Calculated results with some random noise added

Within approximate DFT-HSE06, the V_O-Si_Sc complex in C-type scandium(III) oxide is found to have a transition level above valence band (+2/+1) of 4.42 eV.
Within approximate DFT-HSE06, the F_i-Mg_Zn complex in indium gallium zinc oxide (#10) (chemically ordered alloy) (remark: Mg_Zn–F_i can rearrange into a lower defect; F_i can rearrange into a lower defect) is found to have a binding energy (positive if they attract) (Mg_Zn(0) + F_i(0) → Mg_Zn–F_i(0)) of -0.05 eV.
The V_O-V_Hf complex in ferroelectric orthorhombic hafnium dioxide was studied in approximate DFT-HSE06, where its transition level below conduction band (-2/-3) equals 0.91 eV.
N on S's site next to Ta on Mo's site in 2H-MoS2 (P63/mmc) was studied in approximate DFT-HSE06, where its binding energy (positive if they attract) (N_S(0) + Ta_Mo(-1) → N_S–Ta_Mo(-1)) equals -0.26 eV.